Within ML-r2SCAN+rVV10, bilayer ZrCo2 (remark: this method failed a lab check) is found to have a work of separation of 0.38 J/m².
Within ML-r2SCAN+rVV10, bilayer Nb2S (remark: this method failed a lab check) is found to have a work of separation of 0.55 J/m².